Machine-learning estimates, not calculations

UO2F2(0001)/SiO2(001) (P41212) by ML-r²SCAN+rVV10 => work of separation 1.17 J m-2
ZrB2(10-11)/Ta2C(0001) by ML-r²SCAN+rVV10 => work of separation 4.65 J m-2
Fe3Si(111)/LaOF(101) by ML-r²SCAN+rVV10 (remark: this method failed a lab check: work of separation) => work of separation 1.73 J m-2
P63/mmc Tc(0001) on P42/mnm TiO2(110) by ML-r²SCAN+rVV10 (remark: this method failed a lab check: work of separation) => work of separation 1.72 J m-2
Cr5B3(112)/ZnSiN2(100) by ML-r²SCAN+rVV10 (remark: this method failed a lab check: work of separation) => work of separation 2.78 J m-2
Rh2O3(100)/Bi2GeO5(100) by ML-r²SCAN+rVV10 => work of separation 2.11 J m-2
Ir(100)/YB12(111) by ML-r²SCAN+rVV10 => work of separation 5.83 J m-2
Mo2GaC(10-10)/cubic ZnS(110) by ML-r²SCAN+rVV10 (remark: this method failed a lab check: work of separation) => work of separation 0.69 J m-2
Hf2Si(101)/YGe3(010) by ML-r²SCAN+rVV10 => work of separation 3.17 J m-2
PtS(101)/Tl2PtCl6(100) by ML-r²SCAN+rVV10 => work of separation 0.76 J m-2
I4/mmm ZrAl3(001) on P4/nmm PbClF(001) by ML-r²SCAN+rVV10 (remark: this method failed a lab check: work of separation) => work of separation 0.77 J m-2
YbSi2(10-11)/NiB(111) by ML-r²SCAN+rVV10 => work of separation 2.39 J m-2